Surrogate-model predictions for real and hypothetical materials (not first-principles results)

Compound, Functional, Remark, Density [g/cm³]
amorphous Y0.6Al0.4O0.83N0.45, ML-r2SCAN+rVV10, a learned potential made the glass, 4.44
amorphous Sr47Zr43Hf10 oxide, ML-r2SCAN+rVV10, a learned potential made the glass, 5.26
amorphous Se62Ga19Ge19, ML-r2SCAN+rVV10, a learned potential made the glass, 4.51
amorphous Se56Si27As9In8, ML-r2SCAN+rVV10, a learned potential made the glass, 3.79
amorphous Al53Ir47 oxide, ML-r2SCAN+rVV10, a learned potential made the glass, 6.16
amorphous Ta2O5-doped GeO2 (8.7 mol% Ta2O5), ML-r2SCAN+rVV10, a learned potential made the glass, 4.34
amorphous Te80Se12Ga8, ML-r2SCAN+rVV10, a learned potential made the glass, 5.53
amorphous Fe54P17B15Si14, ML-r2SCAN meta-GGA, a learned potential made the glass, 6.21
amorphous Si0.3Se0.7, ML-r2SCAN+rVV10, a learned potential made the glass, 3.32
amorphous As52Si4Te44, ML-r2SCAN+rVV10, a learned potential made the glass, 5.17
"amorphous TeO2-SiO2-TiO2-Al2O3 (28.3 mol% SiO2, 10.1 mol% TiO2 and 1 mol% Al2O3, balance TeO2)", ML-r2SCAN+rVV10, a learned potential made the glass, 4.55
"In2O3–La2O3 glass (66 mol% In2O3, 34 mol% La2O3)", ML-r2SCAN+rVV10, a learned potential made the glass, 6.59
amorphous Al2O3-doped TiO2 (13 mol% Al2O3), ML-r2SCAN+rVV10, a learned potential made the glass, 3.78
"amorphous Al2O3-B2O3-ZrO2 (27.6 mol% ZrO2 and 25.9 mol% B2O3, balance Al2O3)", ML-r2SCAN+rVV10, a learned potential made the glass, 3.32
amorphous Fe67B24Sn9, ML-r2SCAN meta-GGA, a learned potential made the glass, 7.40
amorphous Ge41As7Se52, ML-r2SCAN+rVV10, a learned potential made the glass, 4.61
amorphous Te87Ga13, ML-r2SCAN+rVV10, a learned potential made the glass, 5.59
amorphous Ge42Te21Se24S13, ML-r2SCAN+rVV10, a learned potential made the glass, 4.63
Ta53Ti34B13 glass, ML-r2SCAN meta-GGA, a learned potential made the glass, 11.55
amorphous Se46In32Ge12S10, ML-r2SCAN+rVV10, a learned potential made the glass, 5.23
"amorphous Al2O3-Y2O3-HfO2-ZrO2 (31.5 mol% Al2O3, 26 mol% Y2O3 and 7.9 mol% ZrO2, balance HfO2)", ML-r2SCAN+rVV10, a learned potential made the glass, 5.61
amorphous Hf67Pt27Al6 oxide, ML-r2SCAN+rVV10, a learned potential made the glass, 8.89
amorphous MgO-doped GeO2 (6 mol% MgO), ML-r2SCAN+rVV10, a learned potential made the glass, 3.68
amorphous As35Se19Sb25Te21, ML-r2SCAN+rVV10, a learned potential made the glass, 5.36